Machine-learning estimates, not calculations

crystal	method	remark	interfacial work of separation [J m⁻²]
cubic PbSe(100) covered by trigonal Hf2N2S(0001)	ML-predicted r2SCAN+rVV10	-	0.7
cubic DyH2(110) covered by hexagonal MoC(10-10)	ML-predicted r2SCAN+rVV10	-	2.5
P42/mnm IrO2(100) on R-3m KErS2(0001)	ML-predicted r2SCAN+rVV10	this method failed a lab check: work of separation	0.6
P6/mmm LaGa2(0001) on Pm-3m PdCu3(100)	ML-predicted r2SCAN+rVV10	-	3.1